Estimates from a network trained on simulations for known or invented materials (not simulated directly).

1. I4₁md NbAs(001) on top of C2/m Ga₂O₃(100): ML-r²SCAN+rVV10 with HSE06 band edges (remark: this method failed a lab check) Schottky barrier height for electrons 0.05 eV
2. P63/mmc Hf(0001) on P31c Si3N4(10-10): ML-r²SCAN+rVV10 with HSE06 band edges (remark: this method failed a lab check) Schottky barrier height for electrons 3.50 eV